Estimates from a network trained on simulations

According to ML-r²SCAN+rVV10, the Mo(110)/C49-structured TiSi2(111) interface (remark: this method failed a lab check) has an interface separation energy of 4.20 J m-2.
At the ML-r²SCAN+rVV10 level, the Zn(0001)/HfSi(210) interface (remark: this method failed a lab check) shows an interface separation energy of 1.86 J m-2.
According to ML-r²SCAN+rVV10, the Os(0001)/GaN(10−10) interface (remark: this method failed a lab check) has an interface separation energy of 2.46 J m-2.
According to ML-r²SCAN+rVV10, the CuZn(110)/B-terminated VB2(0001) interface (remark: this method failed a lab check) has an interface separation energy of 3.12 J m-2.
At the ML-r²SCAN+rVV10 level, the Pb(111)/LaGaO3(120) interface (remark: this method failed a lab check) shows an interface separation energy of 0.51 J m-2.
According to ML-r²SCAN+rVV10, Os(0001) on LaOBr(001) (matlockite structure) (remark: this method failed a lab check) has an interface separation energy of 0.48 J m-2.
According to ML-r²SCAN+rVV10, the NiAl(110)/AlN(10−10) interface (remark: this method failed a lab check) has an interface separation energy of 2.19 J m-2.
At the ML-r²SCAN+rVV10 level, the Pd(001)/layered boron nitride-structured BN(0001) interface (remark: this method failed a lab check) shows an interface separation energy of 0.64 J m-2.
At the ML-r²SCAN+rVV10 level, the Ni(111)/Ta-terminated Ta2N(0001) interface (remark: this method failed a lab check) shows an interface separation energy of 5.75 J m-2.
At the ML-r²SCAN+rVV10 level, the Sr(111)/S-terminated Ti2SC(0001) interface (remark: this method failed a lab check) shows an interface separation energy of 2.27 J m-2.
At the ML-r²SCAN+rVV10 level, the Cu(111)/SrMoO3(110) interface (remark: this method failed a lab check) shows an interface separation energy of 1.50 J m-2.
According to ML-r²SCAN+rVV10, the Zn(0001)/C-terminated Ti3AlC(001) interface (remark: this method failed a lab check) has an interface separation energy of 2.06 J m-2.
According to ML-r²SCAN+rVV10, the Ir(111)/Ru-terminated RuSi(111) interface (remark: this method failed a lab check) has an interface separation energy of 4.11 J m-2.
At the ML-r²SCAN+rVV10 level, the Au(111)/Si-terminated La2SiO5(010) interface (remark: this method failed a lab check) shows an interface separation energy of 0.66 J m-2.
According to ML-r²SCAN+rVV10, the CuPd(110)/Ti2N(111) interface (remark: this method failed a lab check) has an interface separation energy of 3.32 J m-2.
According to ML-r²SCAN+rVV10, the Sc(0001)/ZrSi2(001) interface (remark: this method failed a lab check) has an interface separation energy of 3.46 J m-2.
According to ML-r²SCAN+rVV10, the Pb(001)/Sr-terminated SrZrO3(101) interface (remark: this method failed a lab check) has an interface separation energy of 0.53 J m-2.
According to ML-r²SCAN+rVV10, Mg(0001) on NaTaO3(001) (orthorhombic perovskite structure) (remark: this method failed a lab check) has an interface separation energy of 0.96 J m-2.
According to ML-r²SCAN+rVV10, the Pd(001)/Mo-terminated Mo3Si(001) interface (remark: this method failed a lab check) has an interface separation energy of 4.51 J m-2.
According to ML-r²SCAN+rVV10, the Co(0001)/Sc-terminated ScB2(0001) interface (remark: this method failed a lab check) has an interface separation energy of 4.07 J m-2.
At the ML-r²SCAN+rVV10 level, the Cd(0001)/layered boron nitride-structured BN(0001) interface (remark: this method failed a lab check) shows an interface separation energy of 0.37 J m-2.
According to ML-r²SCAN+rVV10, Cu3Au(111) on Ga2O3(01−12) (corundum structure) (remark: this method failed a lab check) has an interface separation energy of 1.34 J m-2.
According to ML-r²SCAN+rVV10, the Sr(001)/α-cristobalite-structured SiO2(111) interface (remark: this method failed a lab check) has an interface separation energy of 1.57 J m-2.
At the ML-r²SCAN+rVV10 level, Ti(0001) on LiNbO3(11−20) (lithium niobate structure) (remark: this method failed a lab check) shows an interface separation energy of 3.54 J m-2.